MgAuZn11 in C2/m | ML-r²SCAN | reflectance at a wavelength of 450 nm 79 %
La₃ZrIr₈ in R3m | ML-r²SCAN | reflectance at a wavelength of 450 nm 60 %
La4BiTe2O in P2/m | ML-r²SCAN+rVV10 | reflectance at a wavelength of 450 nm 30 %
Ba2SiAsP in Pmmn | ML-r²SCAN+rVV10 | reflectance at a wavelength of 450 nm 32 %
Pt2Ni4SnGe3 in P-4m2 | ML-r²SCAN | reflectance at a wavelength of 450 nm 46 %
Sr2Pt3IrGa4 in P-4m2 | ML-r²SCAN | reflectance at a wavelength of 450 nm 55 %
Ba₃La₈Zn₁₂Ga₃Ge₃ in I4/mmm | ML-r²SCAN | reflectance at a wavelength of 450 nm 54 %
Cu5AlO3S in Pca21 | ML-r²SCAN | reflectance at a wavelength of 450 nm 28 %
LaCu₄Sn₃Pd₄Pt₄ in P2₁ | ML-r²SCAN | reflectance at a wavelength of 450 nm 52 %
IrCu₆ in Cmmm | ML-r²SCAN | reflectance at a wavelength of 450 nm 60 %
Sc6Nb2Al3Ge3W2 in P1 | ML-r²SCAN | reflectance at a wavelength of 450 nm 49 %
Au₁₃Ga₃ in Amm2 | ML-r²SCAN | reflectance at a wavelength of 450 nm 58 %
Ti2MgN in Cmme | ML-r²SCAN | reflectance at a wavelength of 450 nm 49 %
CaPdZnW2 in I-4m2 | ML-r²SCAN | reflectance at a wavelength of 450 nm 52 %
ZrTiNSb in P-6m2 | ML-r²SCAN | reflectance at a wavelength of 450 nm 49 %
WCrIr₂ in I4/mmm | ML-r²SCAN | reflectance at a wavelength of 450 nm 61 %